Short answer: ML-estimated optical dielectric constant of ZrFe2S4Se is 8.2. Moreover, Cl8CoGa2 has an ML-estimated average atomic volume of 25.2 Å³/atom.